These calculated values have been blurred a little, so none is exact.

This section concerns Co migration by the interstitial mechanism in SiC (F-43m, 3C, charge +1, unpaired electrons: 2), whose E<sub>m</sub> (3D) in approximate HSE06 is 2.14 eV.
The approximate r²SCAN result for the energy change on moving the impurity from the main interface site to the As site in the bulk of In<sub>0.5</sub>Ga<sub>0.5</sub>As of S incorporated on As or P sites at the In<sub>0.5</sub>Ga<sub>0.5</sub>As/InP(001) heterojunction interface (1.43×10¹⁴ atoms/cm²) is about 0.08 eV.
At the approximate HSE06 level, the (3+/+) level's depth below the conduction band minimum for a pair made of a sulfur-on-oxygen substitution and a zinc-on-gallium substitution (SO–ZnGa) in β-gallia is 2.61 eV.
For Sc on GaAs(110) (remark: this method failed a lab check: a barrier's change between two contacts on one III–V crystal; this method failed a lab check: a barrier's change between two nitrides or other such compounds on Si or Ge), approximate r²SCAN with HSE06 band edges gives the Φ<sub>Bp</sub> as about 0.69 eV.
Q: What is the approximate r²SCAN diffusion activation energy for diffusion of the Mg<sub>Ir</sub>-V<sub>Ir</sub> complex in fcc iridium? A: 3.6 eV.
